the iron hydride FeH<sub>3</sub> possesses an ML-estimated high-frequency dielectric constant of 7.6.